Estimates, from a fitted model

For each compound: ML-estimated band gap energy [eV]; ML-estimated highest optical mode frequency [cm-1]; ML-estimated shear modulus [GPa]; ML-estimated total thermal conductivity [W/(m K)]
V4N2O13 is 2.33 1446 22.3 2.02
Te4Bi2In is 0.27 141 16.5 0.64
GeS0.94Te1.06 is 1.50 381 11.7 2.02
GeS0.09Se0.91 is 1.21 272 19.8 1.39
Ti0.939P0.0534V0.0356O1.972 is 3.18 892 75 4.11
Yb2CdO4 is 4.11 611 52 4.13
In0.8Ga0.14As0.2P0.86 is 1.36 354 34.1 6.9
K3NaSe1.9S0.1O8 is 5.32 963 16.8 1.36